Y4TiN4 in Pnma by ML-HSE06 -> predicted band gap 0.0 eV
HfMg2N2 in #71 by ML-HSE06 -> predicted band gap 0.0 eV